None of the values below was calculated or measured; each is a machine-learned estimate of what the named method would yield. Some random noise has been added.

The surrogate HSE06 value of the trap binding energy (last interstitial only, all species neutral, positive if trapped) for an interstitial Fe atom trapped by a cluster of four S substituted next to a vacancy in germanium is about 1.7 eV.
If you need the work of separation (relaxed separated slabs minus the joined interface, per unit area, with the impurity on its preferred side) for Ba(110) on TiC(110) (rock salt structure) with a sheet density of 5.7e14 S atoms per cm² between them (remark: not checked against measurements), surrogate r2SCAN gives 1.3 J/m2.
Here the binding energy for an extra O atom between lattice sites next to Cu at a site normally held by Ti in TiO2 (P42/mnm) (remark: all defects neutral) is given by surrogate HSE06 as 0.40 eV.
When the W_Si substitutional defect next to the S interstitial in SiGe, ordered as zinc blende (the real alloy is random) is treated with surrogate HSE06, the pair stabilization energy (energy saved by combining two neutral defects into a neutral complex) is 1.7 eV.
The surrogate r2SCAN result for the solute segregation energy (energy with the dopant at its preferred interface site less that with it in the semiconductor) of the Ta/Si(001) heterointerface hosting Sn substituting for Si (remark: an idealized interface) is -0.4 eV.
Evaluating the relaxed work of separation (cost per unit area of detaching the film, with the impurity on the more favourable face) for the Ta(110)/WSi2(101) (molybdenum disilicide structure) interface with 1/4 ML of Mn (remark: this method has passed no lab check, and failed one on pairs that react) with surrogate r2SCAN+rVV10 gives about 4.5 J/m2.
We consider Ag(001)/Fe2P-type Pd2Si(11-21) with Ti at an areal density of 3.8 nm^-2 between film and substrate (remark: not checked against measurements), for which the surrogate r2SCAN relaxed separation energy per unit area is 2.5 J/m2.
For the Zn3V cluster in silicon, we find the surrogate HSE06 overall cluster binding energy (all species neutral, positive when more stable than the fully separated parts) to be about 5.2 eV.
In the case of In substituting for Ge directly beside interstitial Nb in SiGe, ordered as zinc blende (the real alloy is random), the neutral-pair binding energy (positive when the pair is more stable than its separate neutral parts) from surrogate HSE06 is 1.5 eV.
System: one Cu atom in an interstitial position at the junction of Ni2Si and Ge(111) (remark: an idealized interface); functional: surrogate r2SCAN; segregation energy per dopant atom: -1.9 eV.
Entry for a single C atom replacing Si and an interstitial Ta atom on neighbouring sites in SiGe: surrogate HSE06 pair binding strength (energy by which the neutral pair lies below its separate neutral constituents) = 0.5 eV.
Surrogate r2SCAN+rVV10 puts the impurity-modified work of separation for the Pd(001)/MoC(10-10) (tungsten carbide structure) junction incorporating an amount of O equivalent to 0.40 ML (remark: this method has passed no lab check, and failed one on pairs that react) at about 2.1 J/m2.
Modelling one Pd atom in an interstitial position added to a vacant site bordered by three Sn in substitutional positions in silicon with surrogate HSE06, one finds that the attachment energy (one extra neutral interstitial joining a neutral cluster, positive if bound) is 2.1 eV.
Checked the surrogate r2SCAN energy of segregation (dopant at the optimal interface site minus dopant in the semiconductor) for Cr at an interstitial site in the interfacial region of CoSi2/Si(110) (remark: an idealized interface) and got -3.07 eV.
